Compound & Theory & Remark & Formation energy [eV/atom] \\
\hline
glassy Si0.43Zr0.38Al0.19Ox & ML-r²SCAN+rVV10 & a learned potential made the glass & -3.24 \\
melt-quenched amorphous W0.35Fe0.34Co0.31 & ML-r²SCAN & a learned potential made the glass & 0.29 \\
amorphous Zr59La41 oxide & ML-r²SCAN+rVV10 & a learned potential made the glass & -3.72 \\
glassy GeCNH (atomic ratio Ge:C:N:H = 64:10:18:8, density 2.058 g/cm³) & ML-r²SCAN+rVV10 & a learned potential made the glass & 0.17 \\
glassy silicon calcium oxynitride (Si0.89Ca0.11O0.405N0.99) & ML-r²SCAN+rVV10 & a learned potential made the glass & -1.62 \\
glassy silicon titanium oxynitride (Si0.9Ti0.1O1.333N0.444) & ML-r²SCAN+rVV10 & a learned potential made the glass & -2.43 \\
glassy Sn0.43Zn0.39Al0.18Ox & ML-r²SCAN+rVV10 & a learned potential made the glass & -1.95 \\
amorphous Hf55Ge22Nb17Si6 oxide & ML-r²SCAN+rVV10 & a learned potential made the glass & -3.07 \\
amorphous Hf66Fe29Si5 oxide & ML-r²SCAN+rVV10 & a learned potential made the glass & -3.30 \\
glassy SiNH (atomic ratio Si:N:H = 42:34:24, density 3.314 g/cm³) & ML-r²SCAN+rVV10 & a learned potential made the glass & -0.43 \\
glassy tellurium zinc oxynitride (Te0.65Zn0.35O0.895N0.503) & ML-r²SCAN+rVV10 & a learned potential made the glass & -0.85 \\
glassy tin indium zinc oxide (Sn0.8In0.18Zn0.02O1.89) & ML-r²SCAN+rVV10 & a learned potential made the glass & -1.74 \\
glassy P0.54La0.27Ge0.19Ox & ML-r²SCAN+rVV10 & a learned potential made the glass & -2.70 \\
amorphous Si29Ge48Se23 & ML-r²SCAN+rVV10 & a learned potential made the glass & 0.02 \\
amorphous Si73Al18Ge9 oxide & ML-r²SCAN+rVV10 & a learned potential made the glass & -2.87 \\
glassy In0.29Te0.28As0.25Se0.18 & ML-r²SCAN+rVV10 & a learned potential made the glass & -0.23 \\
melt-quenched amorphous Ni0.88Y0.12 & ML-r²SCAN & a learned potential made the glass & -0.05 \\
glassy S0.49Ge0.19As0.18B0.14 & ML-r²SCAN+rVV10 & a learned potential made the glass & -0.28 \\
glassy Al0.63Nb0.22Hf0.15Ox & ML-r²SCAN+rVV10 & a learned potential made the glass & -3.21 \\
amorphous B64Ca26Mg10 oxynitride with 26% N & ML-r²SCAN+rVV10 & a learned potential made the glass & -2.35 \\
glassy Si0.75P0.14Sc0.11Ox & ML-r²SCAN+rVV10 & a learned potential made the glass & -2.94 \\
amorphous Fe76B17Ta7 & ML-r²SCAN & a learned potential made the glass & 0.05 \\
glassy Ga0.52W0.3Te0.11Ge0.07 & ML-r²SCAN+rVV10 & a learned potential made the glass & 0.17 \\
glassy Hf0.65Al0.21La0.14Ox & ML-r²SCAN+rVV10 & a learned potential made the glass & -3.66 \\